Machine-learning estimates, not calculations

{"compound": "α-Al2O3", "system": "Ga on Al's site next to Sr on Al's site", "method": "estimated HSE06", "remark": "shallow levels aren't counted", "depth of the +2/+1 level below the CBM [eV]": 7.77}
{"compound": "monoclinic HfO2", "system": "hafnium on the oxygen site next to tin at a hafnium site", "method": "estimated HSE06", "binding energy (positive if they attract) (Hf_O(-2) + Sn_Hf(-2) → Hf_O–Sn_Hf(-4)) [eV]": 0.88}
{"compound": "β-SiC", "system": "As on the Si site next to Ga at a C site", "method": "ML-estimated HSE06", "remark": "shallow levels aren't counted", "ε(+1/0) referenced to the valence band edge [eV]": 0.67}
{"compound": "β-Ga2O3", "system": "complex of a Si_Ga substitution and a Li interstitial", "method": "estimated HSE06", "association energy for Si_Ga(+1) + Li_i(+1) → Si_Ga–Li_i(+2) [eV]": -0.36}
{"compound": "α-quartz SiO2", "space_group": "P3221", "system": "single Si vacancy paired with interstitial F at nearest-neighbour distance", "method": "ML-estimated HSE06", "binding energy (positive if they attract) (v_Si(0) + F_i(-1) → v_Si–F_i(-1)) [eV]": 1.7}
{"compound": "wurtzite AlN", "system": "Te at a site normally held by N immediately neighbouring a single O interstitial", "method": "ML-predicted HSE06", "remark": "shallow levels aren't counted", "thermodynamic +2/+1 level above the valence band [eV]": 0.94}
{"compound": "HfZrO4", "space_group": "Pc", "system": "Y occupying one Hf site in the first coordination shell of Lu on the Zr sublattice, an ordered alloy", "method": "surrogate HSE06", "fixed-charge binding energy for Lu_Zr(-1) + Y_Hf(-1) → Lu_Zr–Y_Hf(-2) [eV]": -0.15}
{"compound": "ZrO2", "space_group": "P21/c", "system": "C(i)^+2, monoclinic", "method": "ML-r2SCAN", "hopping barrier for long-range diffusion [eV]": 1.36}
{"compound": "diamond cubic Si", "system": "interstitial Ni atom with Cl substituting for Si as its nearest neighbour", "method": "ML-estimated HSE06", "binding energy (positive if they attract) (Fermi level at mid-gap) [eV]": 0.45}
{"compound": "wurtzite GaN", "system": "Li_Ga-Sn_Ga complex", "method": "surrogate HSE06", "remark": "shallow levels aren't counted", "energy of the 0/-1 transition below the conduction band bottom [eV]": 2.41}
{"compound": "HfSiO4", "space_group": "I41/amd", "system": "H_i-Ni_i complex", "method": "ML-HSE06", "remark": "shallow levels aren't counted", "transition level above valence band (+3/+2) [eV]": 2.1}
{"compound": "h-BN", "space_group": "P63/mmc", "system": "Ge_B substitution beside Ca at a B site", "method": "ML-estimated HSE06", "remark": "shallow levels aren't counted", "energy of the +1/0 transition above the valence band top [eV]": 1.42}
{"compound": "cubic Y2O3", "space_group": "Ia-3", "system": "Cl_O-S_O complex", "method": "ML-estimated HSE06", "charge-conserving binding energy for Cl_O(-1) + S_O(0) → Cl_O–S_O(-1) [eV]": 0.39}
{"compound": "diamond (C)", "system": "Sn on C's site next to interstitial O", "method": "ML-HSE06", "fixed-charge binding energy for Sn_C(0) + O_i(-2) → Sn_C–O_i(-2) [eV]": 1.41}